{"formula": "monoclinic CeVO4 (cerium vanadate)", "sg": "C2/c", "xc": "ML-HSE06", "predicted band gap [eV]": 2.3}
{"formula": "Sc3TaRu4", "sg": "I4/mmm", "case": "(110) surface", "xc": "ML-BEEF-vdW, on RPBE's structures", "H adsorption energy (BEEF-vdW) [eV]": -0.9}